crystal  symmetry  case  functional  ionization potential [eV]
SrCuBS4  I-4  (001) slab, from the bulk band edges  ML-r²SCAN+rVV10  5.5
KNb2PS10  Pca21  (403) slab, from the bulk band edges  ML-hybrid DFT (HSE06)  5.7
KLiTiS3  C2/c  (10-1) slab, from the bulk band edges  ML-r²SCAN+rVV10  5.4
LiCaZr3InN6  P-1  (001) surface, from the bulk band edges  ML-hybrid DFT (HSE06)  4.1
CuWO3Cl2  P21/m  (001) surface, from the bulk band edges  ML-hybrid DFT (HSE06)  8.8
CuGa2PSe2  I-4m2  (100) surface, from the bulk band edges  ML-r²SCAN+rVV10  4.8
ordered Sb2Te0.5Se2.5  P21/c  (001) slab, from the bulk band edges  ML-hybrid DFT (HSE06)  5.4
Cr15Ta16MoO88  R3m  (0001) slab, from the bulk band edges  ML-hybrid DFT (HSE06)  9.7